Surrogate-model predictions

## rutile SnO2, Mg on Sn's site next to interstitial F
estimated HSE06 results
binding energy (Fermi level at the conduction band's bottom): -0.53 eV

## Hf0.5Zr0.5O2 in hafnia's polar orthorhombic form, with Hf and Zr in alternate (001) planes, Ag on Zr's site next to Ta on Hf's site
ML-estimated HSE06 results
binding energy (positive if they attract) (Fermi level at the conduction band's bottom): -0.96 eV